Estimates for ideal, clean interfaces

Formula & Functional & Remark & W$_{sep}$ [J m⁻²] \\
\hline
Pd$_{20}$Te$_7$ (11$\bar{2}$0)/Hf (10$\bar{1}$0) interface & ML-r²SCAN+rVV10 & - & 4.24 \\
CuAu (110)/Zr$_5$Ge$_3$ (0001) interface & ML-r²SCAN+rVV10 & - & 3.28 \\
Cr$_3$Si (100)/Pt$_2$Ge (10$\bar{1}$0) interface & ML-r²SCAN+rVV10 & - & 4.26 \\
TmIn$_3$ (100)/YCuS$_2$ (100) interface & ML-r²SCAN+rVV10 & this method failed a lab check: work of separation & 1.04 \\
Sn(100) on LaAlO3(10−14) (rhombohedral perovskite structure) & ML-r²SCAN+rVV10 & this method failed a lab check: a work of adhesion's change between two substrates & 0.74 \\
V$_2$C (110)/TaN (10$\bar{1}$0) (P$\bar{6}$2m) interface & ML-r²SCAN+rVV10 & - & 4.83 \\
P-3m1 PtTe2(0001) on R-3 ScCl3(0001) & ML-r²SCAN+rVV10 & this method failed a lab check: work of separation & 0.19 \\
Ag$_3$Sn (001)/FeNi$_3$ (111) interface & ML-r²SCAN+rVV10 & - & 2.61 \\